Estimated by a model fitted to DFT

ML-predicted HSE06 gives interstitial As and the Fe-on-Ga substitution on neighbouring sites in CuAu-I ordered InGaAs2 [P-4m2] (an ordered alloy) a binding energy for all-neutral constituents of 1.3 eV.
estimated HSE06 gives diffusing Na interstitials, q = +1 in ZrO2 [P42/nmc] (tetragonal) a diffusion barrier of 1.95 eV.
ML-predicted HSE06 gives a single As atom replacing In with C occupying one P site as its nearest neighbour in zinc-blende InP [F-43m] a binding energy (positive if they attract) (As_In(+1) + C_P(-1) → As_In–C_P(0)) of 0.58 eV.
ML-HSE06 gives Sr substituting for B with a single La atom replacing B as its nearest neighbour in bulk hexagonal BN a binding energy (Fermi level at the valence band's top) of 1.21 eV.